Approximate values from a learned model for possibly hypothetical materials.

With ML-DFT-r2SCAN, we obtain for Ba3Mg3Zr7Zn9Ag5 (Cmmm) a free-carrier plasma frequency of 2.21 eV.

Calculations on the (001) surface of Li3Ag2Pd2Au (P2/m) with ML-DFT-r2SCAN yield a surface energy per unit area of 0.99 J m⁻².

Calculations on Sn2GeO6 (P21212) with ML-DFT-r2SCAN yield a CBM effective mass of 0.226 mₑ.

Calculations on Co2FeSbO6 (R3) with ML-r²SCAN+U yield a CBM effective mass of 10.0 mₑ.

Calculations on the a-Nb2Zr2O9/MoS2 monolayer insulator-semiconductor interface with ML-r²SCAN with hybrid band edges (remark: a learned potential made the glass; this method failed a lab check) yield an electron barrier height of 0.89 eV.

With ML-DFT-HSE06, we obtain for H_i in selenium trioxide (Aea2) (remark: further charges may be stable) an E(0/−1) - E_VBM of 2.54 eV.

With ML-r²SCAN+rVV10 with HSE06 band edges, we obtain for WSe2 monolayer supported on TiC (100) (remark: this method failed a lab check) an electron Schottky barrier of 0.99 eV.

With ML-r²SCAN with HSE06 band edges, we obtain for Cu on Se's site in Cu2HfSeS2 (C2/m) (in the growth that favours it most) (remark: further charges may be stable) a formation energy (EF = Eg/2) of 2.10 eV.

Calculations on Te_I in cesium iodide (Pm-3m) with an ML model of the study of a defect (r²SCAN+rVV10, against HSE06's band edges) (remark: further charges may be stable) yield a defect formation energy (DFE) with EF at the center of the band gap, under defect-favoring growth conditions of 0.57 eV.

With ML-r²SCAN with HSE06 band edges, we obtain for the interface between Ni3Si and InAlAs2 (110) (remark: this method failed a lab check) an electron Schottky barrier of 0.45 eV.

Calculations on C4H10MgN8O6 (P-1) with ML-r²SCAN+rVV10 yield an effective mass (holes) of 10.7 mₑ.

With ML-DFT-HSE06, we obtain for v_As in barium manganese arsenide (I4/mmm) (remark: further charges may be stable) an E(0/−1) - E_VBM of 1.18 eV.